Surrogate-model predictions

| Formula | Method | Remark | Work of separation [J/m²] |
|---|---|---|---|
| cubic Cs$_{2}$SnCl$_{6}$ (110)/tetragonal ZrO$_{2}$ (100) | estimated r2SCAN+rVV10 | - | 0.36 |
| hexagonal YB$_{2}$ (10$\bar{1}$0)/monoclinic TaS$_{3}$ (10$\bar{1}$) | estimated r2SCAN+rVV10 | - | 2.75 |
| α-V$_{2}$C (111)/trigonal HfS$_{2}$ (0001) | estimated r2SCAN+rVV10 | this method failed a lab check: work of separation | 1.97 |
| Pm-3m ZrRu(100) on Fm-3m Pt(110) | estimated r2SCAN+rVV10 | - | 5.87 |
| hexagonal Ta$_{2}$GaC (0001)/tetragonal FePd (101) | estimated r2SCAN+rVV10 | - | 4.77 |
| tetragonal PtS (101)/tetragonal Zr$_{3}$GeO$_{8}$ (001) | estimated r2SCAN+rVV10 | - | 0.9 |
| P63/mmc TlInS2(0001) on P-3m1 CaMg2As2(0001) | estimated r2SCAN+rVV10 | - | 0.29 |
| AlB2-type ThNi$_{2}$ (10$\bar{1}$1)/1T-PtTe$_{2}$ (0001) | estimated r2SCAN+rVV10 | - | 1.68 |